Machine-learning estimates, not calculations

germanium, Cr replacing a Ge atom beside a Cl atom occupying a Ge site by ML-predicted HSE06 => binding energy (positive if they attract) (Cl_Ge(-1) + Cr_Ge(0) → Cl_Ge–Cr_Ge(-1)) 0.94 eV
GeO2 (P42/mnm), Bi in interstitial configuration carrying total charge +1, rutile by surrogate r2SCAN => energy barrier for diffusion (excluding formation) 1.04 eV
2H-WSe2 (P63/mmc), interstitial Se atom directly beside one Zn atom in place of a host W atom by surrogate HSE06 (remark: shallow levels aren't counted) => 0/-1 level relative to the VBM 0.5 eV
α-quartz SiO2, Al on interstitial sites carrying total charge 0 by ML-estimated r2SCAN => energy barrier for diffusion (excluding formation) 1.13 eV
wurtzite AlN, Mn on the Al site next to a Sn atom occupying an Al site by ML-HSE06 => energy gain upon Mn_Al(-1) + Sn_Al(+1) → Mn_Al–Sn_Al(0) 0.61 eV
polar orthorhombic HfO2, complex of La replacing a Hf atom and Lu at a Hf site by surrogate HSE06 (remark: shallow levels aren't counted) => position of the +2/+1 level above the VBM 0.42 eV
Si2N2O (Cmc21), nickel interstitial beside a Zr_Si substitution by ML-predicted HSE06 (remark: shallow levels aren't counted) => thermodynamic charge transition level (+2/+1) from the valence band 0.27 eV
alpha-Al2O3 (R-3c), nearest-neighbor pair of a titanium atom occupying an aluminum site and indium at an aluminum site by surrogate HSE06 (remark: shallow levels aren't counted) => transition level above valence band (+1/0) 4.07 eV
4H-SiC, In_Si-Ti_Si complex by ML-estimated HSE06 => neutral binding energy 0.04 eV
ZrO2, N in interstitial configuration in charge state -1, tetragonal by ML-HSE06 => migration energy 1.24 eV
GaN (P63mc), diffusing Ti interstitials carrying total charge +4, wurtzite by ML-predicted HSE06 => hopping barrier for long-range diffusion 1.75 eV
HfZrO4 (Pc), nearest-neighbour configuration of substitutional Zn on the Hf site and the H interstitial, an ordered alloy by ML-predicted HSE06 (remark: shallow levels aren't counted) => +1/-1 charge-state transition energy above the VBM 0.94 eV